# Learned estimates of DFT results

ML-DFT (r2SCAN) gives a-SiO2/a-HfO2 (N oxide layer, 3.6×10¹⁴ cations cm⁻²) (remark: a learned potential made the glass; this method failed a lab check; the HfO2 is largely crystalline) a Vth shift of -0.93 V.
an ML model of a learned potential gives GaSiTe glass (atomic ratio Ga:Si:Te = 9:13:78) a dens. of 5.1 g cm⁻³.
ML-DFT (r2SCAN) gives rhombohedral Ca3MoO6 (#148) (remark: without LO-TO splitting) a highest Γ-point phonon frequency of 780 1/cm.
ML-DFT (r2SCAN) predicts that monoclinic RbLaW2O8 (#13) has a ΔEf of -2.7 eV atom⁻¹.
ML-DFT (r2SCAN) gives a (11-21)-oriented surface of hexagonal ReB (#194) an electron work function of 4.8 eV.
ML-DFT (r2SCAN) predicts that neutral V(N) in orthorhombic La3ZnN (#62) (N-rich chemical potentials) has an energy of formation of 3.8 eV.
ML-r2SCAN+rVV10 predicts that Ge6Se (Pmma) has a ΔEf of 0.0 eV atom⁻¹.
ML-r2SCAN+rVV10 predicts that a two-layer GeI2 slab (remark: this method failed a lab check) has a work of separation of 0.20 J m⁻².